According to ML-r2SCAN+rVV10 with HSE06 band edges, V_Cl in cubic Cs₂NaLuCl₆ (#225) (remark: further charges may be stable) has an ε(-/0) − Ev of 6.00 eV. At the ML-r2SCAN+U level, orthorhombic Ca₂NiAg₂MoF₁₂ (#33) shows an estimated energy band gap of 1.63 eV. At the ML-r2SCAN meta-GGA level, orthorhombic MgZn₂S₃ (#36) (temperature: 300) shows a mean κ_lat at room temperature with no phonon–isotope scattering (r2SCAN phonon BTE) of 16.7 W m-1 K-1. At the ML-r2SCAN meta-GGA level, a-SiTaOxNy (Si:Ta = 77:23, O:N = 95:5) (remark: a learned potential made the glass) shows an E_form of -2.80 eV atom⁻¹. At the ML-r2SCAN+rVV10 level, a-SiZrLaOxNy (Si:Zr:La = 83:12:5, O:N = 72:28) (remark: a learned potential made the glass) shows an E_form of -2.47 eV atom⁻¹. According to ML-r2SCAN+rVV10 with HSE06 band edges, a NdHg(110) [Pm-3m] contact to ZnGeAs₂(101) [I-42d] (remark: this method failed a lab check; 4f levels left out) has a Schottky barrier height for electrons of 0.49 eV. According to ML-r2SCAN meta-GGA, amorphous Si78C11N11 at 2.607 g/cm³ (remark: a learned potential made the glass) has a static dielectric constant ε0 of 17.8. At the ML-HSE06 with spin–orbit coupling level, the InAs/Ge₁₋ₓSnₓ (x = 0.0625) interface, strained to GaAs₀.₈₇₅P₀.₁₂₅ (001) (remark: this method failed a lab check) shows a conduction band offset Ec(second layer) − Ec(first layer) of 0.49 eV. At the ML-r2SCAN meta-GGA level, tetragonal WFe₂Ni₉ (#123) shows a resistivity ρ at 300 K of 28.6 μΩ-cm. At the ML-r2SCAN on a learned potential's paths level, Se interstitial migration in trigonal Yb₃In₃TeSe₈ (#164) (path: the easiest) shows a migration energy barrier of 0.64 eV. According to an ML model of the study of a defect (r2SCAN, against HSE06's band edges), interstitial H in Cu2ZnSiSe4 (I-42m) (remark: further charges may be stable) has a mid-gap defect formation energy in the most favourable chemical-potential limit of 1.87 eV. According to ML-HSE06 hybrid DFT, Cd15TcC8Te8 (R3m) has an estimated energy band gap of 0.08 eV. According to ML-r2SCAN+rVV10, a-Ti₀.₆Te₀.₄ (remark: a learned potential made the glass) has a Young's modulus of 60 GPa. At the ML-r2SCAN+rVV10 level, a-In₀.₇₆Mg₀.₁₃W₀.₁₁O₁.₆ (remark: a learned potential made the glass) shows a mass density of 6.66 g cm⁻³. According to an ML model of a dielectric-dependent hybrid with spin–orbit coupling, K0.5Ag0.5TaO3/BaSnO3 on PbZrO3(001) (remark: this method failed a lab check) has a conduction band offset Ec(second layer) − Ec(first layer) of -0.95 eV. According to ML-HSE06 hybrid DFT, cubic Ni(ClO₃)₂ (#205) has an estimated energy band gap of 5.42 eV.